| compound | space group | system | method | work function [eV] |
|---|---|---|---|---|
| Gd2Sc4In9Sn3O19 (01-15) surface | R-3m, no. 166 | - | ML-r2SCAN+rVV10 | 3.95 |
| Ti3Ni2 (411) surface | I4/mmm, no. 139 | - | ML-r2SCAN | 3.83 |
| MgPt2 (110) surface | Pnma, no. 62 | - | ML-r2SCAN+rVV10 | 4.63 |
| ScCu4Si2 (001) surface | P4_2/mnm, no. 136 | - | ML-r2SCAN | 4.31 |
| Pd8Co (105) surface | I4/mmm, no. 139 | - | ML-r2SCAN | 4.98 |
| LiAl3Zn5Cu8Ni (10-11) surface | P-3m1, no. 164 | - | ML-r2SCAN | 4.07 |
| Zr6ZnBi | Pm-3 | (111) surface | ML-r2SCAN | 3.43 |
| Ca4Ga5Fe8Co2Cu3 (10-17) surface | R3m, no. 160 | - | ML-r2SCAN | 3.48 |